Properties predicted by machine learning for materials that may not exist.

1. TiN(001) on top of Sr-ended SrMoO3(001) (cubic perovskite type): ML-r²SCAN+rVV10 (remark: this method failed a lab check) work of interfacial separation per unit area 0.9 J/m^2